Q: What does ML-r2SCAN give for ZrHf2Ga2 in P4/mbm?
A: The electrical resistivity times electron mean free path (ρ·λ) for transport along the best axis is 10 ×10⁻¹⁶ Ω m².

Task: estimate the ML-r2SCAN result for SiSnGe$_{6}$O$_{2}$ in Amm2, #38.
Answer: electrical resistivity times electron mean free path (ρ·λ) for transport along the best axis 48 ×10⁻¹⁶ Ω m²

Task: estimate the ML-r2SCAN result for Zr$_{6}$Rh$_{5}$C in Cmmm, #65.
Answer: electrical resistivity times electron mean free path (ρ·λ) for transport along the best axis 10 ×10⁻¹⁶ Ω m²

Task: estimate the ML-r2SCAN result for VZnPd2 in P4/mmm.
Answer: electrical resistivity times electron mean free path (ρ·λ) for transport along the best axis 15 ×10⁻¹⁶ Ω m²

Task: estimate the ML-r2SCAN+rVV10 result for TiW$_{3}$Te$_{6}$Se$_{2}$ in Pmm2, #25.
Answer: electrical resistivity times electron mean free path (ρ·λ) for transport along the best axis 93 ×10⁻¹⁶ Ω m²

Q: What does ML-r2SCAN give for Ca$_{2}$Hf$_{20}$Mg$_{3}$As$_{3}$S$_{36}$ in P$\bar{1}$, #2?
A: The electrical resistivity times electron mean free path (ρ·λ) for transport along the best axis is 34 ×10⁻¹⁶ Ω m².

Task: estimate the ML-r2SCAN+rVV10 result for In2Te in P31m.
Answer: electrical resistivity times electron mean free path (ρ·λ) for transport along the best axis 34 ×10⁻¹⁶ Ω m²

Task: estimate the ML-r2SCAN result for Y$_{3}$Ga$_{4}$ in R$\bar{3}$, #148.
Answer: electrical resistivity times electron mean free path (ρ·λ) for transport along the best axis 22 ×10⁻¹⁶ Ω m²